The following values are all machine-learning estimates of the named functional's results, rather than calculations or measurements. Some random noise has been added.

The surrogate HSE06 data give the binding energy (neutral defects, isolated defects minus complex) for a chromium–tungsten defect pair ($\mathrm{Cr_{Si}}$–$\mathrm{W_{Si}}$) in diamond cubic Si as 1.7 eV.
Our surrogate HSE06 estimate of the complex binding energy (neutral defects, positive = bound) for the Ca–W complex (Ca_{C}–W_{C}) in diamond (carbon) is 1.9 eV.
At the surrogate r2SCAN+rVV10 level, the work of adhesion (energy per area to part the interface into relaxed surfaces, leaving the impurity where the energy is lower) for Ir(001)/B-type pentoxide-type Ta2O5(110) with B impurities at 2.7e14 cm⁻² between film and substrate (remark: this method failed a lab check: a work of adhesion's change between two substrates) is about 1.6 J/m^2.
At the surrogate HSE06 level, the Eb (neutral defects, positive = bound) for the Cd_Sr–H_i center in tetragonal SrTiO3 (I4/mcm) is about 1.20 eV.
The table lists the surrogate HSE06 binding energy (positive if they attract) (between neutral defects) for the Fe$_{i}$–O$_{i}$ pair in ordered Hf$_{0.5}$Zr$_{0.5}$O$_2$ (Pc, monoclinic, compositionally ordered alloy) as about 3.77 eV.
Q: What is the surrogate HSE06 complex binding energy (positive = bound) for neutral defects for interstitial Zr complexed with substitutional Co on the Si site in zinc-blende SiGe (an ordered alloy)? A: 2.35 eV.
Within surrogate r2SCAN+rVV10, the relaxed work of separation for the Al(111)/rock salt-type HfC(110) junction incorporating 6.0 atoms/nm² of S (remark: this method has passed no lab check, and failed one on pairs that react) comes to 2.09 J/m^2.
What does surrogate HSE06 give for the interstitial binding energy (relative to the existing neutral cluster and a distant neutral interstitial, positive if bound) of a cluster of one Mg substituted next to a vacancy in Ge with the vanadium interstitial attached? about 2.42 eV.
The relaxed work of separation for the NiAl(110)-on-tungsten carbide-type MoC(10-10) interface carrying N at an areal density of 5.4 nm^-2 (remark: not checked against measurements), according to surrogate r²SCAN, is 2.3 J/m^2.
Method: surrogate HSE06; property: incremental interstitial binding energy; structure: interstitial Pd added to a dopant-vacancy complex of composition N3V in diamond-cubic Ge (Fd-3m) (remark: all defects neutral); value: 1.9 eV.
Evaluating the interface segregation energy (referenced to the dopant inside the semiconductor, negative if the best interface site attracts it) for B at a site normally held by Si at the interface of V3Ge on Si(111) (remark: an idealized interface) with surrogate r²SCAN gives -1.1 eV.
Within the surrogate r²SCAN approximation, the segregation energy (energy change on moving the dopant from inside the semiconductor to its most stable interface site) for the ZrVSi (relaxed from COD 9008332)/Si(110) interface with one B atom in an interstitial position (remark: an idealized interface) takes the value about -3.53 eV.
